Machine-learning estimates, not calculations

| Formula | Symmetry | Case | Theory | Result |
|---|---|---|---|---|
| HfZrO4 | Pc | Re_Hf substitution next to a Sr_Zr substitution, an ordered alloy | ML-predicted HSE06 | binding energy (positive if they attract) (Re_Hf(+2) + Sr_Zr(-2) → Re_Hf–Sr_Zr(0)) 0.94 eV |
| monoclinic ZrO2 | P21/c | F at an O site next to a Si atom occupying an O site | surrogate HSE06 | binding energy (positive if they attract) (F_O(+1) + Si_O(+4) → F_O–Si_O(+5)) -0.28 eV |
| 4H-SiC | - | complex of a single Al atom replacing C and Ge substituting for C at nearest-neighbour separation | ML-estimated HSE06 | binding energy of the complex formed via Al_C(-1) + Ge_C(0) → Al_C–Ge_C(-1) -0.22 eV |
| bixbyite In2O3 | - | nearest-neighbour configuration of an empty In lattice site and S on the O sublattice | estimated HSE06 | complex binding energy, S_O(+2) + v_In(+1) → S_O–v_In(+3) 5.54 eV |
| α-quartz GeO2 | - | Ta on the Ge site paired with Ta in place of one Ge atom | ML-HSE06 | defect-pair binding energy for Ta_Ge(0) + Ta_Ge(0) → Ta_Ge–Ta_Ge(0) 0.7 eV |
| Si2N2O | Cmc21 | S_N substitutional defect directly beside the N vacancy | ML-estimated HSE06 | binding energy, neutral complex from neutral partners 3.44 eV |
| baddeleyite-type HfO<sub>2</sub> | - | pair made of interstitial F and interstitial vanadium | ML-DFT-HSE06 | binding energy (positive if they attract) (between neutral defects) 3.3 eV |
| zinc-blende InP | F-43m | As on the In site next to Se substituting for P | ML-HSE06 | binding energy (positive if they attract) (As_In(+1) + Se_P(+1) → As_In–Se_P(+2)) -0.3 eV |
| zinc-blende GaP | - | S_P-Sc_Ga pair | ML-estimated HSE06 | binding energy (positive if they attract) (Fermi level at mid-gap) 0.24 eV |
| w-AlN | - | complex of Hf in place of one Al atom and Mn in place of one Al atom | ML-HSE06 | association energy for Hf_Al(0) + Mn_Al(-1) → Hf_Al–Mn_Al(-1) 0.55 eV |
| α-quartz SiO2 | - | Na on the Si site paired with Sn on the Si site | ML-predicted HSE06 | pair binding energy at total charge 0 0.86 eV |
| wurtzite GaN | P63mc | Cl_N-Li_Ga complex | surrogate HSE06 | defect-pair binding energy for Cl_N(+2) + Li_Ga(-1) → Cl_N–Li_Ga(+1) 2.12 eV |